Surrogate-model predictions (not calculations)

We ran ML-HSE on AcSb4Te4Tl3 (space group Imm2, no. 44) and found that its predicted electronic band gap is 0.41 eV.
When Al3AsP2 (space group P63mc, no. 186) is calculated with ML-HSE, the predicted electronic band gap is 2.26 eV.